ML-r2SCAN+rVV10 with HSE06 band edges gives the Ca2SnO4(010)/CdZnTe2(001) [zincblende (100)] interface, lattice match 2 a valence band lineup (film measured from the substrate) of -2.54 eV.
ML-r2SCAN predicts that the interchange of one O atom and one Se atom in orthorhombic RuSeO3 (Pnma, no. 62) (charge: 0) has a site-exchange energy for two neighboring atoms of 4.57 eV.
ML-r2SCAN gives trigonal LaYPd2Ge2 (P3m1, no. 156) a K_0 of 97 GPa.
ML-DD-RSH-CAM gives the point defect N_O in monoclinic LiC2O2 (C2/m, no. 12) (remark: further charges may be stable) a charge-state transition level (+1/0) referenced to the VBM of 1.92 eV.
ML-HSE06 gives orthorhombic La6Sc4Se9S6 (Fdd2, no. 43) a high-frequency dielectric constant of 7.11.
ML-r2SCANh gives BaThO3 (R-3c) (remark: without LO-TO splitting) a highest Γ-point phonon frequency of 667 1/cm.
ML-r2SCAN+rVV10 predicts that rhombohedral BiTlTeBr (R-3m, no. 166) has a CBM effective mass of 0.228 m_0.
ML-r2SCAN+rVV10 predicts that TaPd2Se3 (2L) (remark: this method failed a lab check) has a work of separation of 0.368 J m⁻².
ML-r2SCAN+rVV10 gives the LaMg3(100)/BeO(10-10) interface (remark: this method failed a lab check) a work of separation of 0.87 J m⁻².
ML-r2SCAN+rVV10 with HSE06 band edges gives TiO(001) on a Lu2MoO6(100) [P2/c] substrate (remark: this method failed a lab check) a Φ_Bn of 0.30 eV.
ML-r2SCAN predicts that La3In on Si(001), with segregated P has an interface energy of -1.12 J m⁻².
ML-r2SCAN+rVV10 predicts that tetragonal K4OIBr (I4mm, no. 107) has a K_0 of 17.2 GPa.
ML-r2SCAN gives a tetragonal Co3B2(1 0 0) slab (P4/mbm, no. 127) a work function φ of 4.72 eV.
ML-r2SCANh predicts that ScSn3BiSe3O3 (C2/c) has a high-frequency dielectric constant of 10.3.
ML-HSE06 gives the point defect H_i in orthorhombic CuSnAsS4 (Imma, no. 74) (remark: further charges may be stable) a charge-state transition level (+1/0) referenced to the VBM of 0.87 eV.
ML-r2SCAN gives orthorhombic BaCa2WN4 (Pbca, no. 61) a ΔH_f of -1.25 eV per atom.